Neural-network predictions for known or invented materials (not simulated directly).

compound & space group & functional & remark & result \\
\hline
CoRb$_{2}$O$_{4}$ & Pnma, #62 & ML-r²SCAN+U & - & shear modulus 13 GPa \\
amorphous Si$_{34.3}$Al$_{3}$O$_{42}$N$_{20.7}$ & - & ML-r2SCAN & a learned potential made the glass & predicted energy gap including band tails 3.8 eV \\